Surrogate-model predictions for possibly hypothetical materials (not calculations)

lithium hexafluoroarsenate(V) (space group #148), indium-for-arsenic substitution (InAs), in the growth that favours it most by ML-r2SCAN with HSE06 band edges (remark: further charges may be stable) -> defect formation energy at mid-gap 1.75 eV